1. GaSiC2O8 (Pm): ML-HSE06 high-frequency dielectric constant 2.37
2. LiVO3 (R-3), F on O's site, in the growth that favours it most: ML-r2SCAN with HSE06 band edges (remark: further charges may be stable) formation energy ΔEf with the Fermi level at the center of the bandgap -0.22 eV